Surrogate-model predictions

Q: What does estimated r2SCAN give for Lu_Zn with a neighbouring V_Zn [-1] in ZnS (zinc-blende)?
A: The migration barrier is 1.59 eV.